Calculated results with some random noise added

Compound, Symmetry, System, Method, Remark, Result
alpha-Al2O3, R-3c, Ca on Al's site next to Si on Al's site, approximate HSE06, -, neutral complex dissociation energy 7.4 eV
wurtzite AlN, -, hafnium replacing an aluminum atom beside a boron atom occupying an aluminum site, approximate HSE06, -, location of ε(+1/0) above the valence band edge 4.22 eV
zinc-blende GaAs, -, one Si atom in place of a host Ga atom and one S atom in place of a host As atom on neighbouring sites, approximate HSE06, -, ε(+1/0) − E_V 0.89 eV
bulk hexagonal BN, -, Be on B's site next to C on N's site, approximate HSE06, -, binding energy (positive if they attract) (between neutral defects) 0.38 eV
"Hf0.5Zr0.5O2 in hafnia's polar orthorhombic form, with Hf and Zr in alternate (001) planes", -, Zr vacancy, approximate HSE06, v_Zr can rearrange into a lower defect, -2/-4 transition level relative to the CBM (downward) 3.86 eV
monoclinic HfO2, P21/c, V_Hf vacancy, approximate HSE06, the host may rearrange around v_Hf(0); the host may rearrange around v_Hf(-1), ε(0/-1) referenced to the valence band edge 2.41 eV
quartz-type GeO2, -, complex of a single Si atom replacing Ge and the Y_Ge substitutional defect at nearest-neighbour separation, approximate HSE06, Si_Ge–Y_Ge can rearrange into a lower defect, 0/-1 thermodynamic level (from VBM) 2.03 eV
diamond cubic Si, -, first-neighbour pair formed by As occupying one Si site and one In atom in place of a host Si atom, approximate HSE06, -, binding energy (positive if they attract) (Fermi level at mid-gap) 0.82 eV
ZrO2, -, "Hf in interstitial configuration, q = +2, monoclinic", approximate HSE06, -, rate-limiting migration barrier (along [1 0 0]) 2.59 eV
beta-Si3N4, P63/m, Hf on Si's site next to Si on N's site, approximate HSE06, Hf_Si–Si_N(+3) may not be converged, binding energy (positive if they attract) (Hf_Si(0) + Si_N(+2) + h⁺ → Hf_Si–Si_N(+3)) 3.11 eV
YF3, -, "interstitial Al atom carrying total charge +1, orthorhombic", approximate r2SCAN, -, energy barrier for diffusion (excluding formation) (along [0 1 0]) 1.28 eV
rutile SnO2, -, vacancy-assisted Zr on Sn sites (with V_Sn) in charge state -4, approximate r2SCAN, -, migration enthalpy (in all three dimensions) 3.31 eV
4H-SiC, -, oxygen interstitial beside substitutional boron on the silicon sublattice, approximate HSE06, B_Si–O_i(+1) can rearrange into a lower defect; B_Si–O_i can rearrange into a lower defect, binding energy of the +1 complex 1.98 eV
beta-Ga2O3, C2/m, S_O substitution beside iron replacing a gallium atom, approximate HSE06, Fe_Ga–S_O(+5) may not be converged; Fe_Ga–S_O(+4) may not be converged; the host may rearrange around Fe_Ga–S_O(+5), ε(+5/+4) − E_V 0.91 eV
InGaZnO4, P2/m, "F_O-Sn_Ga complex, an ordered alloy", approximate HSE06, -, energy of the +2/0 transition above the valence band top 2.44 eV
GaP, F-43m, "migration of interstitial Ar, zinc-blende, charge 0", approximate r2SCAN, -, activation energy for migration (in all three dimensions) 0.31 eV
anatase TiO2, -, nearest-neighbor pair of Nb on the Ti site and Mg in place of one Ti atom, approximate HSE06, the host may rearrange around Mg_Ti–Nb_Ti(+2); the host may rearrange around Mg_Ti(+1), binding energy of the pair in charge state +2 0.49 eV
bixbyite In2O3, -, carbon atom occupying an oxygen site next to a vacant oxygen site, approximate HSE06, C_O–v_O(+8) may not be converged; C_O–v_O(+6) may not be converged; the host may rearrange around C_O–v_O(+8), +8/+6 thermodynamic level (from VBM) 0.3 eV
SiGe, F-43m, "mobile interstitial Zn in charge state +2, ordered zinc-blende", approximate r2SCAN, -, migration barrier (in all three dimensions) 0.73 eV
wurtzite GaN, P63mc, Be on Ga's site next to Cd on Ga's site, approximate HSE06, -, binding energy (positive if they attract) (Be_Ga(-1) + Cd_Ga(0) → Be_Ga–Cd_Ga(-1)) 0.28 eV
C, Fd-3m, nearest-neighbor pair of a C_i interstitial and oxygen in place of one carbon atom, approximate HSE06, -, equilibrium binding energy at mid-gap 9.36 eV
rock-salt MgO, -, Al on Mg's site next to Al on Mg's site, approximate HSE06, at or just beyond a band edge in HSE06, location of ε(+2/0) above the valence band edge 6.6 eV
Y3Al5O12, -, "interstitial Sn atom carrying total charge +2, garnet", approximate HSE06, -, kinetic barrier to long-range diffusion (in all three dimensions) 0.57 eV
C-type Y2O3, -, nearest-neighbour configuration of Zr at a site normally held by Y and a vacancy left by a missing Y atom, approximate HSE06, -, binding energy when E_F lies at the conduction band's bottom -0.04 eV
cubic Sc2O3, Ia-3, F_O-H_i complex, approximate HSE06, -, fixed-charge binding energy for F_O(+1) + H_i(+1) → F_O–H_i(+2) 0.01 eV
α-quartz SiO2, -, first-neighbour pair formed by B at a site normally held by Si and Ga on the Si sublattice, approximate HSE06, the host may rearrange around B_Si–Ga_Si(0), transition level above valence band (0/-1) 1.77 eV
wurtzite ZnO, -, "N(i), q = +1, unpaired electrons: 2", approximate r2SCAN, -, migration energy (in all three dimensions) 2.72 eV
germanium, -, +1 state of Li(i), approximate r2SCAN, -, migration enthalpy (in all three dimensions) 0.52 eV